Estimated by a model fitted to DFT

## diamond, F substituting for C next to interstitial K
ML-HSE06 results
remark: shallow levels aren't counted
E(0/-1) − E_VBM: 3.24 eV

## monoclinic ZrO2, nearest-neighbour pair of the Ta_Zr substitutional defect and the Ta-on-Zr substitution
ML-estimated HSE06 results
fixed-charge binding energy (q = 0): 0.16 eV

## hafnia [P2$_1$/c], vanadium interstitial migration, monoclinic, +2 charge state
ML-hybrid DFT (HSE06) results
migration barrier: 2.93 eV

## InGaZnO4 [P2/m], nearest-neighbour configuration of Sn on the Zn sublattice and the Be_Ga substitutional defect, an ordered alloy
ML-estimated HSE06 results
binding energy (attraction positive) for Be_Ga(0) + Sn_Zn(+2) → Be_Ga–Sn_Zn(+2): 0.18 eV

## MgO [Fm-3m], interstitial Br diffusion, rock-salt, charge +3
surrogate r2SCAN results
rate-limiting migration barrier: 2.29 eV

## β-Ga2O3, P_Ga substitution next to Zr in place of one Ga atom
ML-predicted HSE06 results
stabilization energy of the pair in P_Ga(0) + Zr_Ga(+1) → P_Ga–Zr_Ga(+1): 0.4 eV

## 4H-SiC [P63mc], nearest-neighbour configuration of Na on the Si sublattice and the P_C substitutional defect
surrogate HSE06 results
charge-neutral pair binding energy: 3.28 eV

## rutile GeO2, first-neighbour pair formed by the Te-on-O substitution and the V_Ge defect
surrogate HSE06 results
remark: shallow levels aren't counted
transition level above valence band (+3/+2): 0.83 eV

## CaF2, Sn(i) in charge state +4, fluorite-type
estimated HSE06 results
rate-limiting migration barrier: 2.63 eV

## bulk 2H-MoS2, N_S substitutional defect adjacent to one Hf atom in place of a host Mo atom
surrogate HSE06 results
binding energy (positive if they attract) (Hf_Mo(-1) + N_S(-1) → Hf_Mo–N_S(-2)): -0.01 eV

## silicon, diffusing Pd interstitials [+1]
estimated HSE06 results
migration enthalpy: 0.27 eV

## BeO, +1 state of the interstitial In atom, wurtzite
ML-predicted r2SCAN results
migration barrier: 0.94 eV

## HfZrO4 [Pc], Cd in place of one Zr atom paired with Sr substituting for Zr, an ordered alloy
ML-HSE06 results
stabilization energy of the pair in Cd_Zr(0) + Sr_Zr(+1) → Cd_Zr–Sr_Zr(+1): 0.79 eV

## β-Si3N4, Be substituting for Si next to Sc on the Si site
estimated HSE06 results
remark: shallow levels aren't counted
transition level for -2/-3 relative to the VBM: 2.56 eV

## wurtzite ZnO, Sr substituting Zn and migrating via a Zn vacancy [-2]
ML-r2SCAN results
migration barrier: 1.48 eV

## rutile SnO2 [P42/mnm], Al on Sn's site next to Mg on Sn's site
ML-estimated HSE06 results
remark: shallow levels aren't counted
thermodynamic +1/0 level above the valence band: 0.41 eV

## wurtzite GaN [P63mc], Ca on Ga's site next to interstitial Na
surrogate HSE06 results
energy lowering upon pairing, Ca_Ga(-1) + Na_i(+1) → Ca_Ga–Na_i(0): 0.61 eV

## Si2N2O [Cmc21], 0 state of Al interstitial, orthorhombic
surrogate r2SCAN results
kinetic barrier to long-range diffusion: 0.94 eV

## alpha-quartz SiO2 [No. 154], interstitial H neighboring interstitial vanadium
ML-predicted HSE06 results
binding energy of the complex (positive = bound) for H_i^1- + vanadium_i^1+ -> (H_i-vanadium_i)^0: 2.47 eV

## zinc-blende ZnSe [F-43m], F on Se's site next to interstitial Na
estimated HSE06 results
remark: shallow levels aren't counted
E_C − ε(+2/0): 0.66 eV

## zinc-blende SiGe, one F atom in place of a host Ge atom as a nearest neighbour of the Hf_Si substitutional defect, an ordered alloy
ML-HSE06 results
pair binding energy for a Fermi level at mid-gap: 1.38 eV

## wurtzite AlN, rhenium atom occupying an aluminum site paired with scandium at an aluminum site
estimated HSE06 results
binding energy of the 0 complex: 0.27 eV

## bulk 2H-WSe2, Hf replacing a W atom next to a V_Se vacancy
estimated HSE06 results
complex binding energy with E_F at the conduction band's bottom: 0.02 eV

## c-BAs, missing arsenic atom next to a Li_i interstitial
surrogate HSE06 results
remark: shallow levels aren't counted
transition level above valence band (+1/0): 0.54 eV